Neural-network predictions for materials that may not exist (not simulated directly):

| Crystal | Space group | Theory | Remark | Result |
|---|---|---|---|---|
| BaHfxTi1−xO3 (x = 0.75)–CaxPb1−xSnO3 (x = 0.5) heterointerface grown on KTaO3(001) | - | an ML model of a dielectric-dependent hybrid + spin-orbit coupling | this method failed a lab check | valence band step from Ca0.5Pb0.5SnO3 to BaHf0.75Ti0.25O3 -0.96 eV |
| hexagonal Sc3Ti2S3 (0001) | P63/mcm, hexagonal | an ML model of the study of adsorption in HSE06 (starting from r²SCAN's structures) | - | HSE06-calculated hydrogen adsorption energy ΔE_H -1.47 eV |
| tetragonal ordered Cs0.5K0.5I | P4/nmm, tetragonal | ML-HSE06 | - | predicted E_g 4.81 eV |
| In0.0625Al0.9375As0.8125P0.1875–AlAs1−xPx (x = 0.4375) heterointerface grown on In0.25Al0.75P(110) | - | ML-HSE06 + spin-orbit coupling | this method failed a lab check | conduction band step from In0.0625Al0.9375As0.8125P0.1875 to AlAs0.5625P0.4375 -0.02 eV |